Machine-learned estimates follow: all values approximate what the named method would give, and none is a calculation or measurement. Some random noise has been added.

The estimated HSE06 result for the pair binding strength (energy by which the neutral pair lies below its separate neutral constituents) of a complex of one Ag atom in an interstitial position and a single Cr interstitial at nearest-neighbour separation in GaAs is 0.2 eV.
The estimated HSE06 number for the pair dissociation energy (energy needed to split the neutral pair into isolated neutral defects) of one N atom adsorbed on the sheet and an added Mo atom on top of the layer on neighbouring sites in monolayer MoSe2 is 2.4 eV.
System: one Ru atom in an interstitial position at the buried interface of ErSi-covered Ge(110) (remark: an idealized interface); functional: estimated r2SCAN; segregation energy: about -3.10 eV.
Using estimated r2SCAN, we find that the bulk-to-interface segregation energy for the Nb3Ge/Si(001) interface with the B_i defect (remark: an idealized interface) is about -3.9 eV.
In the case of the Co interstitial at the interface that Ge(111) forms with V3Pt (remark: an idealized interface), the segregation energy per dopant atom from estimated r2SCAN is -1.4 eV.
Within estimated r2SCAN, the solute segregation energy (energy with the dopant at its preferred interface site less that with it in the semiconductor) for an extra Ta atom between lattice sites in the interfacial region of LaGe/Si(001) (remark: an idealized interface) comes to about -1.6 eV.
Checked the estimated HSE06 neutral binding energy (referenced to the two isolated neutral defects, positive if pairing is favoured) for Ga at a site normally held by Al paired with C occupying one N site at nearest-neighbour distance in AlN (P63mc) and got about 1.01 eV.
For the first-neighbour pair formed by a single H interstitial and Mg substituting for Si in SiGe, the complex binding energy (sum of the two neutral formation energies minus that of the neutral pair) expected from estimated HSE06 is 1.8 eV.
The estimated HSE06 data give the neutral-state binding energy for B at a site normally held by Mg and the Zn_Mg substitutional defect on neighbouring sites in MgO (Fm-3m) as 1.2 eV.
Entry for an overlayer of Cu(111) on SrF2(110) (fluorite structure) with a sheet density of 1.1e15 C atoms per cm² at the buried interface (remark: this method failed a lab check: a work of adhesion's change between two substrates): estimated r2SCAN+rVV10 work of separation after relaxation = 0.46 J/m².
Density functional theory with estimated HSE06 puts the binding energy (separated minus paired, all defects neutral) for one F atom in an interstitial position and the Ti-on-Ge substitution on neighbouring sites in germanium at 2.2 eV.
Question: For the Au(111)/Mo-ended Mo3Si(001) (A15 structure) interface with a sheet density of 7.7e14 F atoms per cm² (remark: this method has passed no lab check, and failed one on pairs that react), what is the work of separation after relaxation in estimated r2SCAN+rVV10? Answer: 0.76 J/m2.
The estimated r2SCAN result for the interfacial work of separation (both surfaces relaxed, impurity retained by the one that binds it more strongly) of an overlayer of Nb(110) on Ti-ended Ti2AlN(0001) (211 MAX structure) with B at a coverage of 1/2 ML at the buried interface (remark: not checked against measurements) is 5.3 J/m².
Checked the estimated r2SCAN+rVV10 relaxed interfacial work of separation for Pt(111)/fluorite-type PbF2(111) with 1/3 ML of Mg between film and substrate (remark: this method failed a lab check: a work of adhesion's change between two substrates) and got about 2.2 J/m2.
With the estimated HSE06 functional, the defect binding energy (pair and separate parts all uncharged, positive means bound) for bulk 2H-WS2 containing the Al-on-W substitution and a single Cr interstitial as nearest neighbours works out to 1.83 eV.
With estimated r2SCAN+rVV10, the relaxed work of adhesion for the W(110)-on-Nb2O5(111) (B-type pentoxide structure) interface carrying 13.9 atoms of C per square nanometre (remark: this method failed a lab check: a work of adhesion's change between two substrates) is 0.5 J/m2.
For a system consisting of the Sn_Si substitutional defect in the first coordination shell of interstitial Au in Si, the estimated HSE06 pair binding energy (energy of the isolated neutral defects minus that of the neutral pair) is 0.16 eV.
